Estimated by a model fitted to DFT

Calculations on tellurium in place of one oxygen atom beside boron on the aluminum site in alpha-Al2O3 (space group R-3c) with surrogate HSE06 (remark: shallow levels aren't counted) yield a position of the 0/-2 level above the VBM of 7.22 eV.
Calculations on substitutional Te on the O sublattice next to the Zr vacancy in zircon, ZrSiO4 with ML-estimated HSE06 yield a binding energy with pair and constituents neutral of 6.78 eV.